Machine-learning estimates, not calculations

{"compound": "Si", "system": "+2 state of Ru_int, diamond-cubic", "method": "ML-r2SCAN", "migration barrier [eV]": 1.16}
{"compound": "GaSb", "space_group": "F-43m", "system": "manganese migration by the vacancy mechanism, zinc-blende, on Ga's site, paired with a vacancy of Ga, charge 0", "method": "surrogate HSE06", "migration barrier [eV]": 1.44}
{"compound": "wurtzite BeO", "space_group": "P63mc", "system": "complex of Nb on the Be site and a Cr interstitial", "method": "ML-HSE06", "energy lowering upon pairing, Nb_Be(-1) + Cr_i(-1) → Nb_Be–Cr_i(-2) [eV]": 2.22}
{"compound": "zinc-blende InP", "space_group": "F-43m", "system": "Ca-on-In substitution in the first coordination shell of Ga substituting for In", "method": "estimated HSE06", "charge-neutral pair binding energy [eV]": 0.03}
{"compound": "4H-SiC", "system": "vanadium-for-Si substitution neighboring a Cu interstitial", "method": "surrogate HSE", "binding energy (positive if they attract) (Fermi level at the valence band's top) [eV]": 0.22}
{"compound": "ZrO2", "system": "Mo_Zr + V_Zr complex in charge state -2, tetragonal", "method": "ML-r2SCAN", "migration barrier [eV]": 3.44}
{"compound": "Si2N2O", "system": "F(i) with charge +1, orthorhombic", "method": "ML-estimated r2SCAN", "hopping barrier for long-range diffusion [eV]": 1.28}
{"compound": "monoclinic HfO2", "system": "complex of C in place of one Hf atom and substitutional S on the O sublattice", "method": "ML-estimated HSE06", "remark": "shallow levels aren't counted", "transition level above valence band (+8/+6) [eV]": 0.3}
{"compound": "Hf0.5Zr0.5O2 in hafnia's polar orthorhombic form, with Hf and Zr in alternate (001) planes", "system": "strontium atom occupying a hafnium site beside a carbon atom occupying a hafnium site", "method": "estimated HSE06", "binding energy (attraction positive) for C_Hf(0) + Sr_Hf(0) → C_Hf–Sr_Hf(0) [eV]": 1.98}
{"compound": "diamond (C)", "system": "nearest-neighbor pair of a Zn_C substitution and a S_C substitution", "method": "ML-predicted HSE06", "remark": "shallow levels aren't counted", "(+1/0) level measured from the valence band maximum [eV]": 0.99}
{"compound": "InGaZnO4", "space_group": "P2/m", "system": "Mg on the In sublattice adjacent to the Ga_Zn substitutional defect, an ordered alloy", "method": "ML-predicted HSE06", "remark": "shallow levels aren't counted", "+1/0 thermodynamic level (from VBM) [eV]": 0.15}
{"compound": "w-AlN", "system": "P_N-Zn_Al pair", "method": "surrogate HSE06", "fixed-charge binding energy (q = -1) [eV]": 0.23}
{"compound": "Ru", "space_group": "P63/mmc", "system": "Cl on the Ru site paired with a Ru vacancy, hcp", "method": "ML-estimated r2SCAN", "long-range migration barrier [eV]": 1.82}
{"compound": "beta-Si3N4", "system": "single P atom replacing N and Be on the Si sublattice side by side", "method": "surrogate HSE06", "remark": "shallow levels aren't counted", "-1/-2 ionization level above the VBM [eV]": 2.91}
{"compound": "hexagonal La2O3", "space_group": "P-3m1", "system": "Ta on the La site paired with a Zr_La substitution", "method": "estimated HSE06", "binding energy with pair and constituents neutral [eV]": 0.4}
{"compound": "zinc-blende AlAs", "system": "1NN complex of C substituting for As with one Fe atom in place of a host Al atom", "method": "estimated HSE06", "remark": "shallow levels aren't counted", "energy of the 0/-1 transition above the valence band top [eV]": 0.48}
{"compound": "rutile TiO2", "system": "nearest-neighbour pair of the Nb-on-Ti substitution and La occupying one Ti site", "method": "ML-estimated HSE06", "stabilization energy of the pair in La_Ti(0) + Nb_Ti(+1) → La_Ti–Nb_Ti(+1) [eV]": 0.02}
{"compound": "zinc-blende ZnS", "system": "complex of a single Co interstitial and C at an interstitial site at nearest-neighbour separation", "method": "surrogate HSE06", "binding energy of the neutral pair [eV]": 2.1}
{"compound": "h-BN", "system": "nearest-neighbour pair of Be at an interstitial site and O at a site normally held by N", "method": "ML-HSE06", "binding energy (attraction positive) for O_N(+1) + Be_i(+2) → O_N–Be_i(+3) [eV]": -3.34}
{"compound": "theta-Al2O3", "system": "nearest-neighbour configuration of Ag occupying one Al site and Ca at a site normally held by Al", "method": "estimated HSE06", "binding energy (positive if they attract) (Ag_Al(-1) + Ca_Al(-1) → Ag_Al–Ca_Al(-2)) [eV]": -0.14}
{"compound": "hafnon, HfSiO4", "system": "C on O's site next to Cd on Hf's site", "method": "ML-HSE06", "energy lowering upon pairing, C_O(+6) + Cd_Hf(-2) → C_O–Cd_Hf(+4) [eV]": 4.08}
{"compound": "zinc-blende GaAs", "system": "Al replacing a Ga atom paired with an In_Ga substitution", "method": "surrogate HSE06", "neutral complex dissociation energy [eV]": -0.01}
{"compound": "SiGe, ordered as zinc blende (the real alloy is random)", "system": "interstitial Co immediately neighbouring one H atom in an interstitial position", "method": "ML-estimated HSE06", "remark": "shallow levels aren't counted", "ε(+2/0) referenced to the valence band edge [eV]": 0.03}
{"compound": "B1 MgO", "system": "Cd_Mg-F_i complex", "method": "ML-predicted HSE06", "pair binding energy at total charge +2 [eV]": -0.2}